Estimates for ideal, clean interfaces

compound; method; remark; result
film of D022 NbGa3(101) on orthorhombic NiGe(101); ML-r2SCAN+rVV10; -; separation work 2.92 J m-2
film of rock-salt LiI(100) on cubic SrS(100); ML-r2SCAN+rVV10; -; separation work 0.66 J m-2
TeO2(101) with a Mo(110) overlayer; ML-r2SCAN+rVV10; this method failed a lab check: a work of adhesion's change between two substrates; ideal work of separation (W_sep) 2.96 J m-2
film of fluorite-type PtIn2(110) on monoclinic TaTe2(20-1); ML-r2SCAN+rVV10; -; separation work 0.79 J m-2
Y2Si2O7(111) with a V(110) overlayer; ML-r2SCAN+rVV10; this method failed a lab check: a work of adhesion's change between two substrates; ideal work of separation (W_sep) 1.81 J m-2
film of cubic LaNi2(100) on monoclinic BaBiO3(010); ML-r2SCAN+rVV10; this method failed a lab check: work of separation; separation work 3.26 J m-2
film of rhombohedral Ni3C(10-14) on α-MoB(001); ML-r2SCAN+rVV10; -; separation work 4.57 J m-2
film of cubic InAs(110) on c-BN(110); ML-r2SCAN+rVV10; -; separation work 0.46 J m-2